Formula, Method, Hole barrier from the film into the substrate [eV]
"F-43m CuBr(110) on Fm-3m KCl(100), fit 2", ML-r²SCAN+rVV10 with HSE06 band edges, 2.37